Surrogate-model predictions for known or invented materials.

[ML-r2SCAN meta-GGA] B6 C3 Ca2 O21 Sr4 (P1): largest thickness coupling k2 = 1.3 %
[ML-r2SCAN+rVV10 and r2SCAN] ordered MgTe0.25Se0.5S0.25 (I-42m): largest thickness coupling k2 = 1.5 %
[ML-r2SCAN meta-GGA] BZrSbO6 (P42nm): largest thickness coupling k2 = 0.6 %
[ML-r2SCAN and HSE06] Ho1 Na1 O6 W1 Zn1 (P2_1): largest thickness coupling k2 = 3.0 %
[ML-r2SCAN+rVV10 and r2SCAN] Na1 P1 Sn1 (P6_3mc): largest thickness coupling k2 = 2.0 %
[ML-r2SCAN meta-GGA] Zn2TaNbO6 (P4mm): largest thickness coupling k2 = 3.7 %
[ML-r2SCAN+rVV10 and r2SCAN] Ge3 Se1 Te2 (P3m1): largest thickness coupling k2 = 29.0 %
[ML-r2SCAN meta-GGA] AgMg2AlO4 (I-42m): largest thickness coupling k2 = 1.9 %